Approximate values from a learned model for materials that may not exist (not first-principles results).

Within ML-HSE06, Cs₂O₁₅Ta₅Y (Cmmm) is found to have a high-frequency dielectric constant of 4.14. Within ML-HSE06, Cs₂F₃O₃Tc (R3m) is found to have a high-frequency dielectric constant of 2.54.